Estimated by a model fitted to DFT

[surrogate HSE06] monoclinic HfO2 (P21/c), first-neighbour pair formed by substitutional Se on the O site and the P_Hf substitutional defect (remark: shallow levels aren't counted): thermodynamic charge transition level (+1/-1) from the valence band = 4.16 eV
[ML-estimated HSE06] wurtzite BeO, interstitial F next to interstitial N: binding energy in the neutral charge state = 2.87 eV
[ML-HSE06] α-Al2O3 (R-3c), Be_Al-Li_Al complex (remark: shallow levels aren't counted): transition level below conduction band (+1/0) = 7.24 eV
[ML-HSE06] monoclinic Ga2O3, nearest-neighbor pair of a H_i interstitial and substitutional I on the O sublattice: binding energy (positive if they attract) (I_O(+2) + H_i(+1) → I_O–H_i(+3)) = -0.58 eV
[ML-estimated HSE06] bulk 2H-WSe2, Ti_W substitution paired with a Se vacancy (remark: shallow levels aren't counted): ε(-1/-2) above the valence band maximum = 0.79 eV
[ML-estimated HSE06] 3C-SiC (F-43m), Ba on C's site next to a vacancy of Si: energy released by the reaction Ba_C(+2) + v_Si(0) → Ba_C–v_Si(+2) = 5.02 eV
[ML-HSE06] zinc-blende GaAs (F-43m), C_i-Ni_i pair: fixed-charge binding energy (q = +2) = 0.5 eV
[ML-predicted HSE06] c-BAs, one Si atom in place of a host B atom immediately neighbouring substitutional Na on the B site: pair binding energy for a Fermi level at mid-gap = 0.76 eV
[ML-estimated HSE06] diamond cubic Si, Zr occupying one Si site and the V_Si defect side by side: binding energy (positive if they attract) (Zr_Si(0) + v_Si(0) → Zr_Si–v_Si(0)) = 1.67 eV
[ML-predicted HSE06] wurtzite AlN (P63mc), complex of an iron atom occupying an aluminum site and zirconium replacing an aluminum atom (remark: shallow levels aren't counted): thermodynamic charge transition level (-1/-2) from the valence band = 5.51 eV
[ML-predicted HSE06] rock-salt MgO, C_O-V_Mg pair: binding energy (positive if they attract) (C_O(-2) + v_Mg(-2) → C_O–v_Mg(-4)) = -1.42 eV
[surrogate r2SCAN] NiSi (Pnma), Ga_Si bound to a nearest-neighbour Si vacancy, orthorhombic: migration energy = 1.59 eV
[ML-predicted HSE06] SiGe, ordered as zinc blende (the real alloy is random), nearest-neighbour pair of one F atom in an interstitial position and O at an interstitial site (remark: shallow levels aren't counted): position of the +1/-1 level above the VBM = 0.39 eV
[ML-estimated HSE06] HfZrO4 (Pc), Ca substituting for Zr as a nearest neighbour of F at an interstitial site, an ordered alloy: stabilization energy of the pair in Ca_Zr(0) + F_i(-1) → Ca_Zr–F_i(-1) = 1.58 eV
[ML-r2SCAN] La2O3, Cl on the O site paired with a O vacancy carrying total charge +3, hexagonal: migration barrier = 1.36 eV
[estimated HSE06] α-quartz SiO2, C on the Si site next to a Be interstitial: binding energy (positive if they attract) (C_Si(-2) + Be_i(0) → C_Si–Be_i(-2)) = 2.77 eV
[ML-predicted HSE06] bulk hexagonal BN, nearest-neighbor pair of a Ni interstitial and a C_N substitution: binding energy for all-neutral constituents = 2.43 eV